Estimated by a model fitted to DFT

Sm(0001)/YAg(110) stack | ML-r²SCAN+rVV10 | work of separation: 2.05 J/m²
In(001)/HfSi₂(021) stack | ML-r²SCAN+rVV10 | work of separation: 1.3 J/m²
SiS₂(100)/BaGeO₃(001) stack | ML-r²SCAN+rVV10 | work of separation: 0.2 J/m²
Tl(10-11)/Ca₄As₂O(101) stack | ML-r²SCAN+rVV10 (remark: this method failed a lab check: work of separation) | work of separation: 0.83 J/m²
TiAlN₂(001) [rock salt (100)]/TbNiSb(100) stack | ML-r²SCAN+rVV10 (remark: this method failed a lab check: work of separation) | work of separation: 2.14 J/m²
BaMg₂As₂(0001)/LaCuOS(101) stack | ML-r²SCAN+rVV10 | work of separation: 1.26 J/m²
P41212 Ti5Si4(101) on I-42d SiO2(001) | ML-r²SCAN+rVV10 (remark: this method failed a lab check: work of separation) | work of separation: 2.4 J/m²
YbIn(100)/LaNi₂(111) stack | ML-r²SCAN+rVV10 | work of separation: 2.37 J/m²